| compound | symmetry | method | hole effective mass [mₑ] |
|---|---|---|---|
| Ba₄LaYTa₂S₁₂ | P2₁/c, monoclinic | ML-DFT (r2SCAN) | 1.96 |
| Fe₃Mo₂F₁₃ | P2₁2₁2₁, orthorhombic | ML-r2SCAN+U | 40 |
| Y3Mg4ScAg4S12 | P-1 | ML-DFT (r2SCAN) | 0.97 |
| Sr₂CuUS₅ | Cmc2₁, orthorhombic | ML-DFT (r2SCAN) | 2.36 |
| C₄H₁₄F₂Lu₂O₁₀As₂U₂ | P1̄, triclinic | ML-r2SCAN+rVV10 | 11.7 |
| Li4CdP2 | Cc | ML-r2SCAN+rVV10 | 0.57 |
| Ni₇Sc₂O₁₀ | P1̄, triclinic | ML-r2SCAN+U | 2.98 |
| La₃Ag₇Sb₆S₂O₂₁ | I4/mmm, tetragonal | ML-r2SCAN+rVV10 | 2.03 |
| ScZnAsO | P4/nmm, tetragonal | ML-DFT (r2SCAN) | 0.38 |
| Rb₂NaZr₃Ta₆AsO₂₅ | Pmn2₁, orthorhombic | ML-DFT (r2SCAN) | 5.0 |
| Cs₂Rb₃Pa₅Br₁₀Cl₁₅ | Cc, monoclinic | ML-r2SCAN+rVV10 | 45 |
| ErH₂Cl | R3̄m, rhombohedral | ML-r2SCAN+rVV10 | 0.273 |